## RbAgFe2S4 [Pc]
ML-DFT-HSE06 results
maximum local magnetic moment: 3.61 μ_B

## Ge2MnOS6Sr2 [P21]
ML-DFT-r2SCAN results
maximum local magnetic moment: 4.1 μ_B

## CuFeO3 [P21/c]
ML-r2SCAN+U results
maximum local magnetic moment: 3.84 μ_B

## B2CuO6Pb [R-3]
ML-DFT-HSE06 results
maximum local magnetic moment: 0.77 μ_B

## Be2MnO3 [Cm]
ML-r2SCAN+U results
maximum local magnetic moment: 4.0 μ_B

## Co2Fe6Ni3O20Rh4 [C2/m]
ML-r2SCAN+U results
maximum local magnetic moment: 3.87 μ_B

## Ag3NiSbO5 [P1]
ML-r2SCAN+U results
maximum local magnetic moment: 1.66 μ_B

## CrGe2KO6 [C2/c]
ML-r2SCAN+U results
maximum local magnetic moment: 2.44 μ_B

## Ca7O32ReSn16 [Cm]
ML-DFT-r2SCAN results
maximum local magnetic moment: 1.26 μ_B

## F6LaMoRu [P-421c]
ML-r2SCAN+U results
maximum local magnetic moment: 1.81 μ_B

## Ge2Mn2Y [I4/mmm]
ML-DFT-r2SCAN results
maximum local magnetic moment: 3.49 μ_B

## CrReS4 [P-1]
ML-r2SCAN+U results
maximum local magnetic moment: 2.69 μ_B

## Ta2Fe3Ga [P63/mmc]
ML-DFT-r2SCAN results
maximum local magnetic moment: 2.28 μ_B

## FeMoNaO5 [C2/c]
ML-DFT-r2SCAN results
maximum local magnetic moment: 3.57 μ_B

## Ni5O15Pd4Sr [Pca21]
ML-r2SCAN+U results
maximum local magnetic moment: 1.56 μ_B

## CuNiO4Sr2 [I4/mcm]
ML-r2SCAN+U results
maximum local magnetic moment: 1.48 μ_B